| Compound | Symmetry | Case | Functional | Remark | Result |
|---|---|---|---|---|---|
| NiRhGe4 | P2/c | - | ML-r2SCAN meta-GGA | - | G 48.6 GPa |
| YIO | F-43m | - | ML-HSE06 hybrid DFT | - | predicted bandgap 3.76 eV |
| cubic BaS(100) on a cubic TaC(100) substrate | - | - | ML-r2SCAN+rVV10 | this method failed a lab check | interface separation energy 0.68 J/m^2 |
| MoReSi2 | P4mm | - | ML-r2SCAN meta-GGA | - | average linear thermal expansion coefficient at 300 K 6.1 10⁻⁶/K |
| amorphous Mg73Ga27 oxynitride with 36% N | - | - | an ML model of a learned potential | - | mass density (ρ) 3.35 g cm⁻³ |
| lead diselenite | P2_1/c | at T = 300 K | ML-r2SCAN meta-GGA | - | isotope-pure lattice thermal conductivity (LTC) 0.85 W/m-K |
| Hf | P63/mmc | dilute Y solute | ML-r2SCAN meta-GGA | - | solution enthalpy referenced to the pure solute element 0.64 eV |
| tetragonal Ti5Si4(001) on a tetragonal AgGaS2(101) substrate | - | - | ML-r2SCAN+rVV10 | this method failed a lab check | interface separation energy 2.26 J/m^2 |
| c-BN(001)–VP4 interface | - | - | ML-r2SCAN meta-GGA | - | specific interface energy γ_i 4.11 J/m^2 |
| MoAl15C8(11-20) surface | P3m1 | - | an ML model of the study of adsorption in HSE06+D4 (starting from r2SCAN's structures) | - | ΔE_ads of O (HSE06-D4) -2.20 eV |
| NbTe2Cl6 | P-1 | - | ML-HSE06 hybrid DFT | - | predicted bandgap 1.31 eV |
| WS2 monolayer contacted by Cu(111) | - | - | ML-r2SCAN+rVV10 | - | work of separation without relaxation 0.83 J/m^2 |